ML estimates for materials that may not exist (not calculations):

Task: estimate the ML-r2SCAN+rVV10 with HSE06 band edges result for CuAu(101) on Na2O(110) (antifluorite structure).
Answer: n-type Schottky barrier 1.22 eV

Q: What does ML-r2SCAN+rVV10 with HSE06 band edges give for V(110) on Li3PO4(010) (lithiophosphate structure)?
A: The n-type Schottky barrier is 3.20 eV.

Q: What does ML-r2SCAN+rVV10 with HSE06 band edges give for the Pt (111)–KBr (001) (rock salt type) interface?
A: The n-type Schottky barrier is 3.06 eV.

Q: What does ML-r2SCAN+rVV10 with HSE06 band edges give for the CuZn (110)–ZrSiO4 (101) (zircon type) interface?
A: The n-type Schottky barrier is 2.75 eV.

Q: What does ML-r2SCAN+rVV10 with HSE06 band edges give for Cu3Au(111) on LiCl(001) (rock salt structure)?
A: The n-type Schottky barrier is 4.24 eV.

Task: estimate the ML-r2SCAN+rVV10 with HSE06 band edges result for TiN(001) on In2O3(0001) (corundum structure).
Answer: n-type Schottky barrier -0.74 eV

Q: What does ML-r2SCAN+rVV10 with HSE06 band edges give for Y(0001) on K-ended KMgF3(001) (cubic perovskite structure)?
A: The n-type Schottky barrier is 2.23 eV.

Q: What does ML-r2SCAN+rVV10 with HSE06 band edges give for Ir(001) on Cu2O(111) (cuprite structure)?
A: The n-type Schottky barrier is 1.19 eV.

Task: estimate the ML-r2SCAN+rVV10 with HSE06 band edges result for the Al (111)–LaInO3 (010) (orthorhombic perovskite type) interface.
Answer: n-type Schottky barrier 1.11 eV

Q: What does ML-r2SCAN+rVV10 with HSE06 band edges give for Cu(001) on PbO(001) (litharge structure)?
A: The n-type Schottky barrier is 0.65 eV.

Task: estimate the ML-r2SCAN+rVV10 with HSE06 band edges result for Ni(111) on YOF(0001) (rhombohedral oxyfluoride structure).
Answer: n-type Schottky barrier 3.14 eV

Task: estimate the ML-r2SCAN+rVV10 with HSE06 band edges result for Mo(110) on YTaO4(−111) (M′-fergusonite structure).
Answer: n-type Schottky barrier 1.55 eV

Q: What does ML-r2SCAN+rVV10 with HSE06 band edges give for the TiAl (101)–Mg2SiO4 (100) (olivine type) interface?
A: The n-type Schottky barrier is 2.63 eV.

Task: estimate the ML-r2SCAN+rVV10 with HSE06 band edges result for Li(110) on AlF3(11−20) (rhombohedral trifluoride structure).
Answer: n-type Schottky barrier 2.01 eV

Task: estimate the ML-r2SCAN+rVV10 with HSE06 band edges result for the Tl (0001)–LiF (110) (rock salt type) interface.
Answer: n-type Schottky barrier 5.68 eV

Task: estimate the ML-r2SCAN+rVV10 with HSE06 band edges result for Tl(0001) on KCl(001) (rock salt structure).
Answer: n-type Schottky barrier 2.54 eV

Q: What does ML-r2SCAN+rVV10 with HSE06 band edges give for the Pb (111)–La2SiO5 (−101) (X1 oxyorthosilicate type) interface?
A: The n-type Schottky barrier is 2.78 eV.

Task: estimate the ML-r2SCAN+rVV10 with HSE06 band edges result for the Ir (111)–KTaO3 (110) (cubic perovskite type) interface.
Answer: n-type Schottky barrier 0.14 eV

Q: What does ML-r2SCAN+rVV10 with HSE06 band edges give for the TiAl (101)–PbF2 (110) (fluorite type) interface?
A: The n-type Schottky barrier is 2.00 eV.

Task: estimate the ML-r2SCAN+rVV10 with HSE06 band edges result for the Ga (010)–CaF2 (111) (fluorite type) interface.
Answer: n-type Schottky barrier 3.90 eV

Q: What does ML-r2SCAN+rVV10 with HSE06 band edges give for the Os (0001)–LiCl (001) (rock salt type) interface?
A: The n-type Schottky barrier is 4.29 eV.

Q: What does ML-r2SCAN+rVV10 with HSE06 band edges give for the TiN (001)–HfO2 (111) (baddeleyite structure) interface?
A: The n-type Schottky barrier is 1.05 eV.

Task: estimate the ML-r2SCAN+rVV10 with HSE06 band edges result for the K (110)–NaTaO3 (120) (orthorhombic perovskite type) interface.
Answer: n-type Schottky barrier -0.43 eV

Q: What does ML-r2SCAN+rVV10 with HSE06 band edges give for the Ag (111)–MgAl2O4 (001) (spinel type) interface?
A: The n-type Schottky barrier is 3.26 eV.